Within ML-hybrid DFT (HSE06), strontium tetrafluoroborate (C2/m) is found to have a predicted VBM–CBM gap of 10.32 eV.
Within ML-hybrid DFT (HSE06), LaCoInO5 (Pmmm) is found to have a predicted VBM–CBM gap of 1.39 eV.
SrIn2Se2S2 (F222) was studied in ML-hybrid DFT (HSE06), where its predicted VBM–CBM gap equals 2.91 eV.
Within ML-hybrid DFT (HSE06), CaMgSnO4 (P-1) is found to have a predicted VBM–CBM gap of 4.35 eV.
Within ML-hybrid DFT (HSE06), ZrBr2Cl2 (P2/c) is found to have a predicted VBM–CBM gap of 4.00 eV.
Within ML-hybrid DFT (HSE06), ordered Cs0.5Li0.5VO3 (C2/c) is found to have a predicted VBM–CBM gap of 4.66 eV.
Within ML-hybrid DFT (HSE06), Si14H10Cl2Cu2N4 (P21/c) is found to have a predicted VBM–CBM gap of 2.28 eV.
Within ML-hybrid DFT (HSE06), Pm9Rh3C3NO8 (Cmc21) (remark: 4f levels left out) is found to have a predicted VBM–CBM gap of 0.00 eV.
Within ML-hybrid DFT (HSE06), SrCaY2As3H18 (P-4m2) is found to have a predicted VBM–CBM gap of 0.00 eV.
Within ML-hybrid DFT (HSE06), La2Zr3PoTe2N4 (Pmma) is found to have a predicted VBM–CBM gap of 0.61 eV.
Within ML-hybrid DFT (HSE06), Na3HoSi2O7 (P63/m) (remark: 4f levels left out) is found to have a predicted VBM–CBM gap of 5.74 eV.
Within ML-hybrid DFT (HSE06), Ba7MgGeSb4 (P-3m1) is found to have a predicted VBM–CBM gap of 0.66 eV.
Within ML-hybrid DFT (HSE06), Bi3AlS2 (Immm) is found to have a predicted VBM–CBM gap of 0.00 eV.
CoRhSnS4 (Imma) was studied in ML-hybrid DFT (HSE06), where its predicted VBM–CBM gap equals 1.11 eV.
HgSc2SiO6 (C2/c) was studied in ML-hybrid DFT (HSE06), where its predicted VBM–CBM gap equals 3.97 eV.
lithium tetrabromopalladate(II) (Cmce) was studied in ML-hybrid DFT (HSE06), where its predicted VBM–CBM gap equals 2.18 eV.